Surrogate-model predictions

The Li_i-Si_i complex in diamond cubic Si was studied in estimated HSE06 (remark: shallow levels aren't counted), where its charge transition level (0/-1) below the conduction band minimum equals 0.26 eV.

Within estimated HSE06, C on O's site next to a vacancy of In in bixbyite In2O3 (Ia-3) (remark: shallow levels aren't counted) is found to have a transition level above valence band (+3/+2) of 2.21 eV.

Within estimated HSE06, the W_Ga-Ga_i pair in β-Ga2O3 (C2/m) is found to have a stabilization energy of the pair in W_Ga(0) + Ga_i(+1) + e⁻ → W_Ga–Ga_i(0) of 1.05 eV.

Within estimated HSE06, the Cl_i-H_i pair in wurtzite AlN (remark: shallow levels aren't counted) is found to have a charge transition level (0/-2) below the conduction band minimum of 1.47 eV.

Within estimated HSE06, the Ga_Zr substitutional defect adjacent to Ba occupying one Zr site in monoclinic ZrO2 is found to have a complex binding energy, Ba_Zr(-2) + Ga_Zr(-1) → Ba_Zr–Ga_Zr(-3) of 0.41 eV.

The Al_Ga-Mn_i complex in crystalline InGaZnO4, with Ga and Zn ordered in rows was studied in surrogate HSE06 (remark: shallow levels aren't counted), where its transition level for +1/0 relative to the VBM equals 2.76 eV.

Within ML-predicted HSE06, the N-on-O substitution as a nearest neighbour of substitutional Nb on the Hf site in hafnon, HfSiO4 is found to have a complex binding energy, N_O(+5) + Nb_Hf(+1) → N_O–Nb_Hf(+6) of -1.79 eV.

Within estimated HSE06, Y substituting for Ga immediately neighbouring one Si atom in place of a host Ga atom in wurtzite GaN is found to have a fixed-charge binding energy for Si_Ga(+1) + Y_Ga(0) → Si_Ga–Y_Ga(+1) of 0.14 eV.

One Be atom in place of a host Ga atom and C on the Ga sublattice on neighbouring sites in zinc-blende GaSb was studied in estimated HSE06, where its pair binding energy for a Fermi level at the valence band's top equals 0.19 eV.

Within ML-estimated HSE06, B on Ga's site next to Sn on In's site in In0.5Ga0.5As, with In and Ga in alternate (001) planes (the real alloy is mostly random) is found to have a binding energy with pair and constituents neutral of -0.04 eV.

Within estimated HSE06, vacancy-assisted H on C sites (with V_C), q = +1 in SiC (4H) is found to have a long-range migration barrier of 2.67 eV.

A single Be atom replacing Al paired with an extra Na atom between lattice sites at nearest-neighbour distance in α-Al2O3 was studied in ML-HSE06, where its charge-conserving binding energy for Be_Al(0) + Na_i(+1) → Be_Al–Na_i(+1) equals 0.6 eV.

Cr on interstitial sites, q = +3 in BeO (P63mc) (wurtzite) was studied in ML-predicted HSE06, where its rate-limiting migration barrier equals 1.98 eV.

Within ML-predicted HSE06, a boron atom occupying a germanium site next to selenium replacing a silicon atom in SiGe, ordered as zinc blende (the real alloy is random) is found to have a fixed-charge binding energy (q = +1) of 0.64 eV.

A complex of a Ba_Hf substitution and C on the Hf site in monoclinic HfO2 was studied in ML-HSE06, where its binding energy (positive if they attract) (between neutral defects) equals 2.4 eV.

Within surrogate HSE06, the 0 state of substitutional C on the Zn sublattice diffusing with a Zn vacancy in ZnTe (zinc-blende) is found to have a migration barrier of 2.37 eV.